Values estimated by a neural network for known or invented materials:

orthorhombic Eu1 Mo1 O3 in Pnma / ML-r2SCAN+U (remark: without LO-TO splitting) / highest zone-center phonon: 684 cm⁻¹
monoclinic Cs2 Li2 Te4 U1 in C2/m / ML-HSE / estimated band gap: 1.8 eV